{"formula": "barium magnesium copper selenide Ba3Mg2Cu2Se4", "sg": "P-3m1, no. 164", "xc": "ML-r²SCAN", "static dielectric constant": 13.7}
{"formula": "Sb2Sn2Te5", "sg": "R3", "xc": "ML-r2SCAN+rVV10", "mean electron effective mass [m_e]": 0.231}